Estimated by a model fitted to DFT

Compound	Symmetry	Case	Theory	Result
InP	F-43m	interstitial Ru atom [+4], zinc-blende	ML-predicted r2SCAN	migration enthalpy 1.93 eV
hexagonal La2O3	-	+1 state of Pd_int	ML-predicted r2SCAN	migration barrier 0.75 eV